Estimated by a model fitted to DFT

| Formula | Method | Remark | Result |
|---|---|---|---|
| monoclinic ZrO2(110)/CdO(100) interface | ML-predicted r2SCAN+rVV10 | - | separation work 1.38 J/m2 |
| ZrNi3(10-10)/YZn(111) interface | ML-predicted r2SCAN+rVV10 | - | separation work 3.52 J/m2 |
| Sc(0001) on ZrO2(001) (tetragonal zirconia structure) | ML-predicted r2SCAN+rVV10 | this method failed a lab check: a work of adhesion's change between two substrates | ideal work of separation (W_sep) 2.62 J/m2 |
| R-3m GaGeTe(0001) on F-43m InP(110) | ML-predicted r2SCAN+rVV10 | - | separation work 0.21 J/m2 |
| I4/mmm Gd2BiO2(103) on Pm-3m MgAu(111) | ML-predicted r2SCAN+rVV10 | - | separation work 1.19 J/m2 |
| LaMg(110)/rhombohedral LaAlO3(11-20) interface | ML-predicted r2SCAN+rVV10 | this method failed a lab check: work of separation | separation work 2.32 J/m2 |
| Si(111)/InS(010) interface | ML-predicted r2SCAN+rVV10 | - | separation work 1.94 J/m2 |
| Ir(111)/VTc(111) interface | ML-predicted r2SCAN+rVV10 | - | separation work 5.63 J/m2 |
| rhombohedral LaAlO3(01-12)/Cu2WS4(001) interface | ML-predicted r2SCAN+rVV10 | - | separation work 0.35 J/m2 |
| YCrO3(001)/Cu3NbS4(110) interface | ML-predicted r2SCAN+rVV10 | - | separation work 1.27 J/m2 |
| LaS(100)/Ru4Si3(001) interface | ML-predicted r2SCAN+rVV10 | - | separation work 2.45 J/m2 |
| Cmcm NiB(010) on P21/m Nb2Se3(10-1) | ML-predicted r2SCAN+rVV10 | - | separation work 0.96 J/m2 |
| Ce(111) coating on corundum-type Al2O3(11−20) | ML-predicted r2SCAN+rVV10 | this method failed a lab check: a work of adhesion's change between two substrates | ideal work of separation (W_sep) 1.81 J/m2 |
| Sn(100) coating on VSi2(0001) | ML-predicted r2SCAN+rVV10 | this method has passed no lab check, and failed one on pairs that react | ideal work of separation (W_sep) 1.67 J/m2 |
| AlInN2(110) [wurtzite (10-10)]/AgScO2(0001) interface | ML-predicted r2SCAN+rVV10 | - | separation work 2.03 J/m2 |
| HfTe5(010)/CdF2(111) interface | ML-predicted r2SCAN+rVV10 | this method failed a lab check: work of separation | separation work 0.29 J/m2 |